Machine-learning estimates, not calculations

Compound, Functional, Work of separation [J/m²]
WC-type ZrTe(10-11)/cubic Mo3Si(100) interface, ML-predicted r2SCAN+rVV10, 3.3
tetragonal AlInP2(112) [zincblende (110)]/cubic ZnAl2O4(110) interface, ML-predicted r2SCAN+rVV10, 1.5